# Machine-learning estimates for known or invented materials (not simulated directly)

We ran ML-r2SCAN on a learned potential's paths on N migration by the vacancy mechanism in ScN2 (P6/mmm) (path: the easiest) and found that its migration barrier is 1.1 eV.

We ran ML-r2SCAN on a learned potential's paths on Ge migration by the interstitial mechanism in CoNi3Ge8 (Pm-3m) (path: the easiest) and found that its migration barrier is 0.4 eV.